Estimates, from a fitted model

For each compound: ML-estimated compression modulus [GPa]; ML-estimated enthalpy of formation from the elements [eV/atom]; ML-estimated volume per atom [Å³/atom]; ML-estimated Debye temperature [K]
ZnC4Br2O4 = 10.2 -0.69 20.1 170
NiH2 = 144 0.01 5.85 590
Ce0.97Bi0.03Co1.83Sb2 = 87 -0.59 19.84 290
Co0.18P2Ru0.82 = 187 -0.56 14.29 620
ReTe2 = 42.6 -0.13 25.4 170
K2Ce(AsO4)2 = 46.3 -2.28 16.20 320
Cr5Sn4 = 79 0.02 17.35 320
Ta3Ge = 200 -0.24 17.09 260
CoSb2S4 = 32.1 -0.36 21.7 220
Cr2MoS6 [P-6m2, hexagonal] = 47.0 -0.85 17.39 330
NiAg3 = 120 0.13 15.47 250
Mo3Sb6.62Te0.38 = 113 -0.10 22.2 290
Na16Ce2Ga2S15 = 33.5 -1.46 22.8 300
SbBiS = 45.6 -0.22 27.8 180
Ta5Se2 [I4/mmm, tetragonal] = 86 -0.45 18.56 250
GaSrO4 = 80 -1.99 14.06 380
K2MgTiSi2O8 = 71 -3.01 13.70 510
Sc2Cr3O12 [Pbcn, orthorhombic] = 28.9 -2.34 16.01 350
PdGe4 = 103 -0.17 17.88 310
CeZn3 = 68 -0.36 19.84 260
V2CoTe3 = 48.2 -0.42 20.7 210
Pr0.96Nd0.04Mo16O44 = 45.7 -2.03 15.22 350
Ca2Ce4GeN6 = 115 -1.51 16.27 390
MgBi2O4 = 59 -1.73 15.33 270